Compound; Symmetry; Method; Result
RbCoTiS3; P2_1/m; ML-r²SCAN; hole eff. mass 3.8 m_0
Pb3MnBr8; R-3m; ML-r²SCAN+U+rVV10; hole eff. mass 1.79 m_0
SrPb2Se2O8; Pmmn; ML-r²SCAN+rVV10; hole eff. mass 2.33 m_0
LaMnAsO; P4/nmm; ML-r²SCAN; hole eff. mass 0.73 m_0
ZnTlAlTe2Se2; C2; ML-r²SCAN+rVV10; hole eff. mass 0.53 m_0
Y2Mn3Sb3O14; C2/m; ML-r²SCAN+U; hole eff. mass 4.3 m_0
Cs4Pr6PuI13; C2/m; ML-r²SCAN+rVV10; hole eff. mass 2.78 m_0
Cs3CaH5S; P-1; ML-r²SCAN+rVV10; hole eff. mass 3.3 m_0
Ba3BiSb3Se6S9; C222; ML-r²SCAN+rVV10; hole eff. mass 1.47 m_0
Hf4TiSn3O16; P1; ML-r²SCAN; hole eff. mass 3.4 m_0
CuAlP2S6; P2_1/c; ML-r²SCAN; hole eff. mass 2.15 m_0
C8H5IN2O; P21/c; ML-r²SCAN+rVV10; hole eff. mass 4.7 m_0
ordered K0.75Rb0.25Li2AsO4; P2_13; ML-r²SCAN+rVV10, averaged at 300 K; average effective mass of holes 25.9 m_0
U2Cl3O4F; C2221; ML-r²SCAN; hole eff. mass 3.2 m_0
CsKPtN2; Cmcm; ML-r²SCAN+rVV10; hole eff. mass 0.95 m_0
C2H14N6O6P2Ca; Fdd2; ML-r²SCAN+rVV10; hole eff. mass 10.8 m_0